Compound & Symmetry & System & Functional & Surface energy γ [J m-2] \\
\hline
GdH2 & Fm-3m & (110) surface & ML-r2SCAN & 1.06 \\
ZrMgO₄ & #14 & (100) face & ML-r2SCAN & 0.92 \\